The following values are all machine-learning estimates of the named functional's results, rather than calculations or measurements. Some random noise has been added.

Estimated r2SCAN solute segregation energy (energy with the dopant at its preferred interface site less that with it in the semiconductor) for a single Al atom replacing Si at the interface that SiGe(001) forms with Mg (remark: an idealized interface): about -1.5 eV.
Estimated r2SCAN | a single Mo interstitial placed at the PdBi2-on-SiGe(110) interface (remark: an idealized interface) | best-site segregation energy (interface minus semiconductor interior) | about -1.72 eV
For S at a site normally held by Ge sitting between the Ni2P (relaxed from COD 1537576) film and the Ge(111) surface (remark: an idealized interface), the best-site segregation energy (interface minus semiconductor interior) at the estimated r2SCAN level of theory is -1.9 eV.
The estimated r2SCAN functional places the dopant segregation energy for one Hf atom in an interstitial position at the interface that Si(001) forms with Ni3Sb (remark: an idealized interface) at -3.77 eV.
For an interface between CuAl and Si(111) containing the Nb_i defect (remark: an idealized interface), the estimated r2SCAN interface segregation energy (lowest-energy interface site minus semiconductor bulk site) is -2.5 eV.
In estimated r2SCAN, the dopant segregation energy (best interface site relative to the semiconductor interior, negative if the interface is preferred) associated with a single C interstitial at an interface site in the amorphous Zr0.7La0.3O1.85/Si(001) stack (remark: an idealized interface; a learned potential made the glass) is -0.84 eV.
Within the estimated r2SCAN approximation, the dopant segregation energy (best interface site relative to the semiconductor interior, negative if the interface is preferred) for an extra Cu atom between lattice sites at the interface between IrGa and Si(111) (remark: an idealized interface) takes the value -1.1 eV.
In this work, the segregation energy (negative when the best interface site is more stable than a site inside the semiconductor) for an interstitial Ni atom at the junction of Ti and SiGe(110) (remark: an idealized interface) at the estimated r2SCAN level is -2.1 eV.
Turning to the amorphous La2O3/Si(001) interface with a single Zr interstitial (remark: an idealized interface; a learned potential made the glass), the estimated r2SCAN dopant segregation energy (best interface site relative to the semiconductor interior, negative if the interface is preferred) amounts to about -0.9 eV.
